Sc$_{3}$Pt$_{4}$Al (P4/mmm) by ML-r²SCAN -> −ε′/ε″ (633 nm) 0.80
Pd$_{2}$SiSe$_{4}$ (Fd$\bar{3}$m) by ML-r²SCAN -> DOS at E$_{F}$ 0.352 per eV per atom
Rb$_{3}$Tl$_{21}$V$_{8}$O$_{32}$ (I$\bar{4}$2d) by ML-r2SCAN+U -> Debye characteristic temperature from the first moment of the phonon spectrum 497 K
Sr$_{4}$Hf$_{2}$PaN$_{7}$ (Cccm) by ML-r2SCAN shifted to the HSE06 gap -> real part of the refractive index for E ∥ c at 589 nm 2.69
I-42d CuGaSe2(101) on Fm-3m Tl2PtCl6(111) by ML-r2SCAN+rVV10 -> dipole potential step across the interface -0.20 eV
LiCrMo$_{2}$O$_{8}$ (Pc) by ML-r2SCAN+U shifted to the HSE06 gap -> refractive index at 589 nm 2.20
tetragonal Ba3HfRuO7 (I4mm) by ML-r²SCAN -> Weiss temperature 385 K
Mg$_{3}$Al$_{14}$ZnNi (I4/mmm) by ML-r²SCAN -> wavelength of the dip in R(λ) 621 nm